Estimated by a model fitted to DFT

ZrSiO4 in I41/amd, S on O's site next to interstitial Mn
functional: ML-DFT-HSE06
remark: shallow levels aren't counted
transition level below conduction band (+4/+3): 5.53 eV

wurtzite beryllium oxide in P63mc, hexagonal, fluorine-for-oxygen substitution paired with a titanium-for-beryllium substitution
functional: ML-DFT-HSE06
remark: shallow levels aren't counted
transition level below conduction band (-1/-3): 1.04 eV

InGaZnO4 (IGZO) in P2/m, monoclinic, chromium interstitial defect paired with a lithium interstitial defect, atomically ordered alloy
functional: surrogate DFT-HSE06
remark: shallow levels aren't counted
transition level below conduction band (+3/+2): 1.34 eV

sinoite (disilicon dinitride oxide), nickel-for-silicon substitution paired with a beryllium interstitial defect
functional: ML-estimated DFT-HSE06
remark: shallow levels aren't counted
transition level below conduction band (-2/-3): 0.18 eV

rock-salt magnesium oxide, arsenic-for-magnesium substitution paired with a nitrogen-for-oxygen substitution
functional: ML-predicted DFT-HSE06
remark: shallow levels aren't counted
transition level below conduction band (+1/0): 3.29 eV

hafnon (hafnium silicate), antisite silicon on the hafnium sublattice paired with a zinc-for-hafnium substitution
functional: ML-estimated DFT-HSE06
remark: shallow levels aren't counted
transition level below conduction band (-3/-4): 1.2 eV

monoclinic ZrO2 in P21/c, Sn on Zr's site next to Sr on Zr's site
functional: surrogate DFT-HSE06
remark: shallow levels aren't counted
transition level below conduction band (-2/-4): 0.64 eV

rhombohedral LaAlO3 in R-3c, F on O's site next to Mn on La's site
functional: ML-predicted DFT-HSE06
remark: shallow levels aren't counted
transition level below conduction band (0/-1): 0.7 eV

HfZrO4 (HZO) in Pc, monoclinic, lithium-for-zirconium substitution paired with a zirconium vacancy, atomically ordered alloy
functional: ML-DFT-HSE06
remark: shallow levels aren't counted
transition level below conduction band (-2/-3): 3.65 eV

monoclinic hafnium oxide in P21/c, monoclinic, oxygen vacancy paired with a nitrogen interstitial defect
functional: surrogate DFT-HSE06
remark: shallow levels aren't counted
transition level below conduction band (+4/+3): 4.4 eV

wurtzite aluminum nitride in P63mc, hexagonal, arsenic-for-nitrogen substitution paired with a tungsten-for-aluminum substitution
functional: ML-estimated DFT-HSE06
remark: shallow levels aren't counted
transition level below conduction band (+2/+1): 3.12 eV

tetragonal germanium dioxide, tellurium-for-oxygen substitution paired with a manganese interstitial defect
functional: ML-predicted DFT-HSE06
remark: shallow levels aren't counted
transition level below conduction band (+1/0): 0.45 eV

4H-silicon carbide, copper interstitial defect paired with a copper interstitial defect
functional: ML-estimated DFT-HSE06
remark: shallow levels aren't counted
transition level below conduction band (+2/0): 1.16 eV

C-type yttrium oxide, indium-for-yttrium substitution paired with a zinc-for-yttrium substitution
functional: ML-estimated DFT-HSE06
remark: shallow levels aren't counted
transition level below conduction band (-1/-3): 0.33 eV

theta-alumina, chlorine-for-oxygen substitution paired with a potassium-for-aluminum substitution
functional: estimated DFT-HSE06
remark: shallow levels aren't counted
transition level below conduction band (0/-1): 4.98 eV

cubic boron arsenide in F-43m, cubic, beryllium-for-boron substitution paired with a zinc-for-boron substitution
functional: ML-estimated DFT-HSE06
remark: shallow levels aren't counted
transition level below conduction band (0/-2): 1.22 eV